Learned estimates of DFT results for possibly hypothetical materials.

[ML-DFT-HSE06] monoclinic KCaHS in P2/m, point defect Cl_S (remark: further charges may be stable): (0/+) charge transition level above the VBM = 3.82 eV
[ML-r²SCAN with hybrid band edges] amorphous Sc0.6Zr0.4O1.7 on SiGe3 (remark: a learned potential made the glass; this method failed a lab check): conduction band discontinuity (Sc₀.₆Zr₀.₄O₁.₇ minus SiGe₃) = 2.13 eV
[ML-HSE06 with spin–orbit coupling] GaAs₀.₅Sb₀.₅/GaAs heterojunction (substrate: Al₀.₅Ga₀.₅As(110)) (remark: this method failed a lab check): valence band offset (GaAs₀.₅Sb₀.₅ relative to GaAs) = 0.68 eV
[ML-r²SCAN+rVV10] Al(111)–Ti-terminated Ti₂SnC(0001) interface (remark: this method failed a lab check): interfacial work of separation = 3.79 J m-2
[ML-r²SCAN+rVV10 with HSE06 band edges] I4/mmm Sr2ZnN2(001) on R-3c Fe2O3(0001): valence band offset (Sr₂ZnN₂ relative to Fe₂O₃) = 1.96 eV
[ML-DFT-r2SCAN] BeTe(001) covered by Zr₂Rh: interface energy = 0.18 J m-2
[ML-DFT-r2SCAN] ThMg10Ag2Sb3Os in Amm2: estimated electronic band gap = 0.00 eV
[ML-HSE06 with spin–orbit coupling] In₀.₆₂₅Ga₀.₃₇₅P/Al₀.₈₇₅Ga₀.₁₂₅As₀.₈₇₅P₀.₁₂₅ heterojunction (substrate: GaAs(001)) (remark: this method failed a lab check): valence band offset (In₀.₆₂₅Ga₀.₃₇₅P relative to Al₀.₈₇₅Ga₀.₁₂₅As₀.₈₇₅P₀.₁₂₅) = 0.10 eV
[ML-r²SCAN+rVV10] amorphous Ti46In15Se39 (remark: a learned potential made the glass): formation energy E_f = -0.73 eV per atom
[ML-DFT-r2SCAN] triclinic Sb₂SiSe₇ in P1̄, interchange of one Si atom and one Sb atom, charge: 0: antisite pair formation energy (nearby sites) = 1.59 eV
[ML-r²SCAN with HSE06's shift] amorphous Sb21In16Te63 (remark: a learned potential made the glass; this method failed a lab check): estimated optical band gap Eg from the Tauc plot = 0.77 eV
[ML-DFT-PBEsol] YMoB4 in P6/mmm: electron-phonon resistivity at 300 K = 13.4 micro-ohm cm
[ML-r²SCAN+rVV10] monolayer WSSe (S side down) on Ti2CCl2: unrelaxed interfacial cleavage energy = 0.29 J m-2
[ML-r²SCAN with HSE06 band edges] InGaAs₂(001) covered by ZrAs (remark: this method failed a lab check): n-SBH = -0.04 eV
[ML-DFT-r2SCAN] CdZnTe₂(001) covered by TaS₂: interface energy = 0.28 J m-2
[an ML model of the study of a defect (r²SCAN, against HSE06's band edges)] monoclinic SrCaZn₂As₃ in C2/m, point defect Seᵢ (remark: further charges may be stable): E_f(defect) at EF = (EV + EC)/2 for the most favorable chemical potentials = 2.94 eV
[ML-DFT-HSE06] NaYTiO4 in Pnma: estimated electronic band gap = 5.34 eV
[ML-r²SCAN+D4] trigonal ScGeSe₃ in P3̄1m, (0001) surface: specific surface energy = 0.09 J m-2
[ML-HSE06 with spin–orbit coupling] Al₀.₆₂₅Ga₀.₃₇₅As₀.₈₇₅Sb₀.₁₂₅/Zn₀.₃₁₂₅Cd₀.₆₈₇₅S heterojunction (substrate: GaAs(001)) (remark: this method failed a lab check): valence band offset (Al₀.₆₂₅Ga₀.₃₇₅As₀.₈₇₅Sb₀.₁₂₅ relative to Zn₀.₃₁₂₅Cd₀.₆₈₇₅S) = 1.47 eV
[ML-DFT-r2SCAN] CrB on AlP(001): interface energy = 2.22 J m-2
[ML-r²SCAN+U] KFeO2 in Immm, at 300 K: lattice contribution to thermal conductivity in the isotopically pure limit = 2.62 W/m·K
[ML-DFT-r2SCAN] non-crystalline 75.8GeO₂-24.2Ta₂O₅ (mol%) (remark: a learned potential made the glass): estimated band gap Eg including band-tail states = 3.86 eV
[ML-DFT-HSE06] orthorhombic GaAl₂P₃ in Imm2: estimated electronic band gap = 2.23 eV
[ML-r²SCAN+rVV10 with HSE06 band edges] cubic NiSi₂(111)/hexagonal BeO(0001)A interface (remark: this method failed a lab check): n-SBH = 4.47 eV
[ML-r²SCAN+rVV10] non-crystalline Ca₀.₃₉Ba₀.₃Si₀.₂₁B₀.₁O₀.₆₄₃N₀.₄₁₁ (remark: a learned potential made the glass): tensile modulus = 56 GPa
[ML-DFT-r2SCAN] amorphous SiO₂/HfO₂ gate stack with ZrO_x dipole layer (remark: a learned potential made the glass; this method failed a lab check; the HfO2 is largely crystalline): Vth change = -0.091 V
[ML-DFT-r2SCAN] V3Cr2Ga2 in C2/m: formation energy = -0.14 eV per atom
[ML-DFT-r2SCAN] non-crystalline 38.3Y₂O₃-49.6SiO₂-12Al₂O₃ (mol%) (remark: a learned potential made the glass): energy of formation = -3.42 eV per atom
[ML-r²SCAN+rVV10 with HSE06 band edges] cubic Tl₂PtCl₆(100) on BaZn₂P₂(0001) [P3̄m1]: valence band offset (Tl₂PtCl₆ relative to BaZn₂P₂) = -2.09 eV
[ML-r²SCAN with HSE06's shift] amorphous Zr80Hf20 oxynitride with 24% N (remark: a learned potential made the glass; this method failed a lab check): estimated optical band gap Eg from the Tauc plot = 3.54 eV
[ML-r²SCAN+rVV10] two-layer La₂RhBr₂ slab (remark: this method failed a lab check): work of adhesion = 0.243 J m-2
[ML-HSE06 with spin–orbit coupling] In₀.₁₂₅Ga₀.₈₇₅As₀.₁₈₇₅Sb₀.₈₁₂₅/GaSb heterojunction (substrate: AlP₀.₁₈₇₅Sb₀.₈₁₂₅(110)) (remark: this method failed a lab check): valence band offset (In₀.₁₂₅Ga₀.₈₇₅As₀.₁₈₇₅Sb₀.₈₁₂₅ relative to GaSb) = -0.12 eV